{"formula": "SbSe2Tl", "sg": "R-3m", "case": "at 300 kelvin", "xc": "ML-r²SCAN+rVV10", "median free path (heat carriers) [nm]": 4.9}
{"formula": "aluminum niobium oxide AlNbO4", "sg": "Pbcn", "case": "at 300 kelvin", "xc": "ML-r2SCAN", "median free path (heat carriers) [nm]": 13.7}
{"formula": "dysprosium tin sulfide Dy2SnS5", "sg": "Pbam", "case": "at 300 kelvin", "xc": "ML-r²SCAN+rVV10", "median free path (heat carriers) [nm]": 28.5}
{"formula": "magnesium titanium oxide MgTi2O5", "sg": "Pbam", "case": "at 300 kelvin", "xc": "ML-r2SCAN", "median free path (heat carriers) [nm]": 24.9}
{"formula": "hafnium tin oxide HfSnO4", "sg": "P21/c", "case": "at 300 kelvin", "xc": "ML-r2SCAN", "median free path (heat carriers) [nm]": 59}
{"formula": "zinc lutetium tin oxide ZnLu2SnO6", "sg": "R3", "case": "at 300 kelvin", "xc": "ML-r2SCAN", "median free path (heat carriers) [nm]": 63}
{"formula": "CClN2Y", "sg": "Cmcm", "case": "at 300 kelvin", "xc": "ML-r2SCAN", "median free path (heat carriers) [nm]": 17.6}
{"formula": "Ca2CN", "sg": "P4/mmm", "case": "at 300 K", "xc": "ML-r2SCAN", "median free path (heat carriers) [nm]": 12.0}
{"formula": "yttrium bromide YBr3", "sg": "C2/m", "case": "at 300 kelvin", "xc": "ML-r²SCAN+rVV10", "median free path (heat carriers) [nm]": 10.0}
{"formula": "Gd2SO2", "sg": "Pnma", "case": "at 300 K", "xc": "ML-r2SCAN", "median free path (heat carriers) [nm]": 40}
{"formula": "S7Si2SnZn2", "sg": "I-4", "case": "at 300 kelvin", "xc": "ML-r²SCAN+rVV10", "median free path (heat carriers) [nm]": 37}
{"formula": "vanadium manganese oxide VMn2O4", "sg": "Pnn2", "case": "at 300 kelvin", "xc": "ML-r²SCAN+U", "median free path (heat carriers) [nm]": 25.7}